- monoclinic CaRh4O8 (C2/m): ML-HSE06 estimated Eg 0.4 eV
- ZrSe4 (P21/m), (101) surface: ML-r2SCAN+rVV10 VBM depth below vacuum 5.2 eV
- orthorhombic tin disulfide (SnS2) (Pbcn), substitutional Mg impurity at the Sn site (MgSn): ML-HSE06 (remark: further charges may be stable) (+1/0) charge transition level above the VBM 0.6 eV
- Ti2P2Se (P63/mmc): ML-DD-r2SCANH with spin-orbit coupling estimated Eg 0.1 eV